W$_{2}$C(010) (Pbcn)/RhSe$_{2}$(010) (Pnnm) stack
functional: ML-r²SCAN+rVV10 with HSE06 band edges
remark: this method failed a lab check
electron injection barrier: 0.60 eV

Al(111) (Fm$\bar{3}$m)/GeS(100) (Pnma) stack
functional: ML-r²SCAN+rVV10 with HSE06 band edges
remark: this method failed a lab check
electron injection barrier: 0.79 eV

Ru(10$\bar{1}$0) (P6$_{3}$/mmc)/ZnSnSb$_{2}$(110) (I$\bar{4}$2d) stack
functional: ML-r²SCAN+rVV10 with HSE06 band edges
remark: this method failed a lab check
electron injection barrier: 0.20 eV

TbAs(100) (Fm$\bar{3}$m)/WS$_{2}$(0001) (P6$_{3}$/mmc) stack
functional: ML-r²SCAN+rVV10 with HSE06 band edges
remark: this method failed a lab check; 4f levels left out
electron injection barrier: 0.32 eV

Pnma ZrPtGe(001) on P31c Si3N4(10-10)
functional: ML-r²SCAN+rVV10 with HSE06 band edges
remark: this method failed a lab check
electron injection barrier: 4.08 eV

Au(110) (Fm$\bar{3}$m)/CaIn$_{2}$P$_{2}$(0001) (P6$_{3}$/mmc) stack
functional: ML-r²SCAN+rVV10 with HSE06 band edges
remark: this method failed a lab check
electron injection barrier: 1.17 eV

NbPd$_{3}$(001) (I4/mmm)/Sr$_{3}$GeO(010) (Pnma) stack, lattice match 3
functional: ML-r²SCAN+rVV10 with HSE06 band edges
remark: this method failed a lab check
electron injection barrier: 0.93 eV

Mg(10$\bar{1}$1) (P6$_{3}$/mmc)/AgInTe$_{2}$(110) (I$\bar{4}$2d) stack
functional: ML-r²SCAN+rVV10 with HSE06 band edges
remark: this method failed a lab check
electron injection barrier: -0.06 eV

Pm-3m NdCd(110) on P-62m CaAgP(10-10)
functional: ML-r²SCAN+rVV10 with HSE06 band edges
remark: this method failed a lab check; 4f levels left out
electron injection barrier: -0.03 eV

Y$_{4}$C$_{5}$(010) (Pbam)/Si$_{3}$N$_{4}$(10$\bar{1}$0) (P31c) stack
functional: ML-r²SCAN+rVV10 with HSE06 band edges
remark: this method failed a lab check
electron injection barrier: 3.51 eV

TaSb$_{2}$(10$\bar{1}$) (C2/m)/Li$_{3}$P(0001) (P6$_{3}$/mmc) stack
functional: ML-r²SCAN+rVV10 with HSE06 band edges
remark: this method failed a lab check
electron injection barrier: 0.77 eV

R-3m Sb(01-15) on C2/c ZnSiO3(100)
functional: ML-r²SCAN+rVV10 with HSE06 band edges
remark: this method failed a lab check
electron injection barrier: 2.67 eV